Note: every value here is a machine-learned estimate of the named method's result; none was calculated or measured. Some random noise has been added.

Next is Bi at a substitutional site complexed with Sr at a substitutional site in silicon-I, where ML-predicted DFT-HSE06 puts the binding energy (positive if they attract) (between neutral defects) at about 2.16 eV.
For the H_Sb-W_Ga associate in GaSb, the binding energy of the complex (neutral pair from neutral constituents, positive means attraction) expected from ML-predicted DFT-HSE06 is 1.67 eV.
The relaxed film-substrate work of separation obtained with ML-predicted DFT-r2SCAN for Pd(111) bonded to BeAl₂O₄(100) (olivine structure) with a sheet density of 9.7e14 S atoms per cm² in between (remark: not checked against measurements) is about 0.5 J m⁻².
When Al at a site normally held by Si at the interface of PdTe on Si(111) (remark: an idealized interface) is treated with ML-predicted DFT-r2SCAN, the segregation energy (energy change on moving the dopant from inside the semiconductor to its most stable interface site) is -2.1 eV.
The table lists the ML-predicted DFT-r2SCAN interface segregation energy (referenced to the dopant inside the semiconductor, negative if the best interface site attracts it) for the Ta_i defect at the buried interface of Mo₈P₅-covered Si(111) (remark: an idealized interface) as -2.6 eV.
For the binding energy Eb (neutral pair from neutral constituents, isolated defects minus complex) for a vacancy of Sc next to C on Sc's site in cubic Sc2O3 (Ia-3), the ML-predicted DFT-HSE06 value is 4.47 eV.
Modelling the In(101)/ScB₂(101̄1) (aluminium diboride structure) interface with 2.4 S atoms per square nanometre (remark: not checked against measurements) with ML-predicted DFT-r2SCAN, one finds that the work of separation (relaxed, with the impurity staying on whichever surface gives the lower energy) is 1.1 J m⁻².
For the pair binding energy for neutral defects (positive = bound) for the (Mg_Ge–Sc_i) defect complex in zincblende Si0.5Ge0.5 (F-43m, No. 216, chemically ordered alloy), the ML-predicted DFT-HSE06 value is about 2.72 eV.
We report the ML-predicted DFT-HSE06 complex binding energy for neutral defects (positive if bound) for vanadium on Ge's site next to interstitial Ag in diamond-cubic Ge (Fd-3m) as 0.94 eV.
The table lists the ML-predicted DFT-HSE06 binding energy (neutral defects, isolated defects minus complex) for Pd at an interstitial site neighboring Nb replacing In in bixbyite In2O3 (Ia-3) as about 0.55 eV.
Here the interfacial segregation energy (energy at the preferred interface site, taking the semiconductor interior as zero) for a single Be atom replacing Ge at the boundary between Ge(111) and a film of CuSe₂ (remark: an idealized interface) is given by ML-predicted DFT-r2SCAN as -0.5 eV.
Question: For Ca on Al's site next to Sb on Al's site in zinc-blende AlAs (F-43m), what is the binding energy Eb (neutral pair from neutral constituents, isolated defects minus complex) in ML-predicted DFT-HSE06? Answer: 1.75 eV.
